a-Sc0.83Al0.13Nb0.04 was studied in ML-r2SCAN meta-GGA (remark: a learned potential made the glass), where its mean coordination equals 12.1.

YKOS (space group Pcca) was studied in ML-r²SCAN shifted to the HSE06 gap, where its refractive index at 589 nm (along c) equals 2.00.

Si3O5 (space group No. 63) was studied in ML-r²SCAN+rVV10, where its magnetic moment equals 0.000 μB/atom.

Within ML-HSE06 + spin-orbit coupling, AlAs0.0625P0.375Sb0.5625/In0.5Al0.5Sb on In0.25Ga0.75As(001) is found to have a predicted first layer's gap of 1.30 eV.